Machine-learning estimates, not calculations

Calculations on a F$_{\mathrm{O}}$-Be$_{\mathrm{i}}$ pair in disilicon dinitride oxide [Cmc2$_1$] with ML-HSE06 hybrid DFT yield a complex binding energy ((F$_{\mathrm{O}}$–Be$_{\mathrm{i}}$)$^{+}$ formed from F$_{\mathrm{O}}^{+}$ + Be$_{\mathrm{i}}^{0}$, positive means attraction) of 2.91 eV.
With ML-HSE06 hybrid DFT, we obtain for an As$_{\mathrm{Si}}$-Pt$_{\mathrm{Si}}$ pair in zinc blende SiGe (ordered alloy structure) a complex binding energy ((As$_{\mathrm{Si}}$–Pt$_{\mathrm{Si}}$)$^{+}$ formed from As$_{\mathrm{Si}}^{+}$ + Pt$_{\mathrm{Si}}^{0}$, positive means attraction) of 0.11 eV.